Rough figures, taken from calculations and perturbed at random.

Property: binding energy (positive if they attract) (between neutral defects); system: a complex of a N atom occupying an O lattice site and a F interstitial defect in indium gallium zinc oxide (InGaZnO₄) (P2/m, ordered arrangement of the alloy atoms) (remark: N_O–F_i(0) can rearrange into a lower defect; the host may rearrange around N_O–F_i(0); N_O–F_i can rearrange into a lower defect; F_i can rearrange into a lower defect); approximate HSE06 hybrid DFT value: about 1.01 eV.
Approximate r2SCAN meta-GGA puts the segregation energy (from the interior of Ge) for Cu in an interfacial interstitial site of the Ge-on-Si(110) heterostructure (at a coverage of 0.8 × 10¹⁴ atoms cm⁻²) (remark: another sort of site lies lower) at about -0.4 eV.
Next is a complex of a substitutional Ge impurity and a N interstitial defect in Si, where approximate HSE06 hybrid DFT puts the transition level above valence band (0/-1) at about 1.0 eV.
Entry for a complex of a substitutional Sb impurity and a substitutional Se impurity in Si: approximate HSE06 hybrid DFT binding energy (positive if they attract) (between neutral defects) = 0.75 eV.
The unrelaxed work of separation that approximate r2SCAN meta-GGA assigns to PbTc on amorphous ZrO2 (remark: a learned potential made the glass) is 0.9 J/m².
Note that the approximate r2SCAN meta-GGA lowest energy found relative to the nearest pair (charge +2, 4.47 Å apart) for a complex of an Al atom occupying a Zn lattice site and a Cl atom occupying a S lattice site in zinc-blende ZnS (remark: Al_Zn–Cl_S(+2) is lower with its parts further apart) is -0.4 eV.
The predicted electron barrier from the lower sheet into the upper for Bi2Te3 on BiTeCl, using approximate r²SCAN+rVV10 with HSE06 band edges, is 0.32 eV.
In approximate HSE06 hybrid DFT, the binding energy (positive if they attract) (Al_Ga(0) + Al_Ga(0) → Al_Ga–Al_Ga(0)) associated with a complex of an Al atom occupying a Ga lattice site and an Al atom occupying a Ga lattice site in beta-Ga₂O₃ (C2/m) is about -0.2 eV.
The entry for GaSb/GaAs0.125Sb0.875 on GaSb(001) records the approximate HSE06 + spin-orbit coupling hole barrier from the first layer into the second as 0.0 eV.
If you need the energy relative to the main interface site (in place of As, in the third atomic layer of GaAs) for Bi substituting for As or P at the In₀.₅Ga₀.₅P/GaAs(001) interface (at a coverage of 1.56 × 10¹⁴ atoms cm⁻²), approximate r2SCAN meta-GGA gives -0.04 eV.
The metastable transition level above valence band (0/-1) for a complex of a Be atom occupying a Ga lattice site and an As monovacancy in gallium arsenide (GaAs), according to approximate r2SCAN meta-GGA, is 0.6 eV.
With the approximate r2SCAN meta-GGA functional, the segregation energy (from the interior of Si0.75Ge0.25) for Br as an interstitial at the interface of Si0.75Ge0.25 on Si(001) (1.69×10¹⁴ per cm²) (remark: the alloy is an ordered stand-in) works out to about 0.07 eV.
Entry for O on C's site next to a vacancy of C in 4H-SiC (P63mc): approximate r2SCAN meta-GGA metastable transition level above valence band (+3/+2) = 0.1 eV.
In approximate HSE06 hybrid DFT, the segregation energy (from the interior of Si) associated with substitutional Sn on Ge or Si sites at the Ge/Si(111) interface (at a coverage of 1.95 × 10¹⁴ atoms cm⁻²) is -0.03 eV.
